Estimated by a model fitted to DFT

Formula & Theory & Remark & Ideal work of separation [J/m2] \\
\hline
hexagonal V₂AlC(0001)/trigonal ZrTe₂(0001) interface & ML-predicted r2SCAN+rVV10 & - & 1.84 \\
tetragonal MnIr(101)/monoclinic Ta₂O₅(110) interface & ML-predicted r2SCAN+rVV10 & this method failed a lab check: work of separation & 1.52 \\
orthorhombic Sr₂Nb₂O₇(010)/cubic SiGe(110) interface & ML-predicted r2SCAN+rVV10 & - & 1.22 \\
R-3m Bi4Se3(0001) on Immm V3B4(001) & ML-predicted r2SCAN+rVV10 & - & 2.19 \\
tetragonal V₃B₂(110)/fcc Co(110) interface & ML-predicted r2SCAN+rVV10 & - & 5 \\
TiSi₂(021) [Cmcm]/tetragonal SnO₂(110) interface & ML-predicted r2SCAN+rVV10 & this method failed a lab check: work of separation & 1.67 \\
hexagonal BaAg₅(101̄0)/chalcopyrite AgAlTe₂(110) interface & ML-predicted r2SCAN+rVV10 & this method failed a lab check: work of separation & 1.25 \\
Mg(0001) coating on SnO2-terminated BaSnO₃(001) & ML-predicted r2SCAN+rVV10 & this method failed a lab check: a work of adhesion's change between two substrates & 2.02 \\